The numbers that follow are not calculations or measurements: all are machine-learned estimates of what the specified method would give. Some random noise has been added.

ML-HSE06 predicts the pair dissociation energy (energy needed to split the neutral pair into isolated neutral defects) for a single Pt interstitial immediately neighbouring Al at an interstitial site in CaF2 to be 1.6 eV.
Density functional theory with ML-HSE06 puts the complex binding energy (sum of the two neutral formation energies minus that of the neutral pair) for Sn on the Y sublattice next to an interstitial Sc atom in Y2O3 (Ia-3) at 1.82 eV.
Question: For a vacant Ga site directly beside one Nb atom in place of a host Ga atom in GaN (remark: all defects neutral), what is the defect-pair binding energy in ML-HSE06? Answer: 3.77 eV.
If ML-HSE06 is used for one Bi atom in place of a host O atom as a nearest neighbour of the Cd_Sr substitutional defect in SrTiO3 (I4/mcm), the resulting neutral-pair binding energy (positive when the pair is more stable than its separate neutral parts) is about 2.3 eV.
ML-HSE06 puts the defect-pair binding energy (all species neutral, positive for attraction) for one Sn atom in place of a host B atom as a nearest neighbour of interstitial Ti in BN (P63/mmc) at 3.05 eV.
Note on the nearest-neighbour pair of a single Ag interstitial and interstitial Zn in α-quartz SiO2: neutral-pair binding energy (positive when the pair is more stable than its separate neutral parts) with ML-HSE06 is 0.21 eV.
For the 1NN complex of the Cl_P substitutional defect with Ag occupying one In site in InP (F-43m), the neutral complex binding energy expected from ML-HSE06 is about 2.1 eV.
We consider the first-neighbour pair formed by one Bi atom in place of a host O atom and a vacant O site in MgO (Fm-3m), for which the ML-HSE06 pair dissociation energy (energy needed to split the neutral pair into isolated neutral defects) is 4.2 eV.
According to ML-HSE06, the complex binding energy (sum of the two neutral formation energies minus that of the neutral pair) for a single Al interstitial paired with one Pt atom in an interstitial position at nearest-neighbour distance in Cu2O (Pn-3m) equals 2.59 eV.
With exchange and correlation described by ML-HSE06, the pair binding energy (energy of the isolated neutral defects minus that of the neutral pair) for the nearest-neighbour pair of the Ti interstitial and the Nb_i defect in rutile SnO2 is about -0.3 eV.
For the defect-pair binding energy (all species neutral, positive for attraction) for the 1NN complex of the Au-on-Sr substitution with the Hf-on-Ti substitution in SrTiO3 (I4/mcm), the ML-HSE06 value is about 0.43 eV.
Here the binding energy (drop in energy from two distant neutral defects to one neutral pair) for the nearest-neighbour pair of a single S adatom and an adsorbed Li atom in monolayer WSe2 is given by ML-HSE06 as about 1.6 eV.
The ML-HSE06 data give the association energy (energy released on pairing, with all species neutral) for substitutional Br on the S site as a nearest neighbour of one Si atom in place of a host S atom in monolayer WS2 as about 2.0 eV.
Checked the ML-HSE06 neutral-state binding energy for the first-neighbour pair formed by the vanadium adatom and B at a site normally held by Te in monolayer MoTe2 and got about 1.3 eV.
With the ML-HSE06 functional, the association energy (energy released on pairing, with all species neutral) for a single Br atom replacing Se and Ru at an interstitial site side by side in bulk 2H-WSe2 works out to about 0.2 eV.
System: one Ti atom in an interstitial position adjacent to the As_O substitutional defect in zircon, ZrSiO4; functional: ML-HSE06; neutral-pair binding energy (positive when the pair is more stable than its separate neutral parts): 4.7 eV.
System: one Cr atom in an interstitial position and Mg at a site normally held by Hf side by side in Hf0.5Zr0.5O2 in hafnia's polar orthorhombic form, with Hf and Zr in alternate (001) planes (remark: all defects neutral); functional: ML-HSE06; pairwise binding energy: 6.7 eV.
